SrYAgS3 (I4mm, #107), yttrium interstitial by ML-r²SCAN+rVV10 with HSE06 band edges (remark: further charges may be stable) => E(+/0) - E_VBM 1.90 eV
Y4PTe3 (I4/mmm, #139) by ML-r²SCAN+rVV10 => bulk elastic modulus 71 GPa
Ni(001) on SnO2-ended BaSnO3(001) (cubic perovskite structure) by ML-r²SCAN+rVV10 with HSE06 band edges => E_c − E_F at the interface 0.00 eV
amorphous Si0.92Al0.08O0.98N0.653 by ML-r²SCAN (remark: a learned potential made the glass) => formation energy per atom -2.07 eV per atom
amorphous Si74La15Sr11 oxide by an ML model of a learned potential => density 3.12 g cm⁻³
Fm-3m RbBr (100) covered by Fm-3m Ca (100) by ML-r²SCAN+rVV10 (remark: this method failed a lab check) => work of separation (WoS) 0.21 J m-2
Ag(001) on Mo-ended Mo3Si(110) (A15 structure) by ML-r²SCAN+rVV10 (remark: this method failed a lab check) => interfacial cleavage energy 2.76 J m-2
Sc (0001) on Zr-terminated CaZrO3 (010) by ML-r²SCAN+rVV10 (remark: this method failed a lab check) => interfacial cleavage energy 2.27 J m-2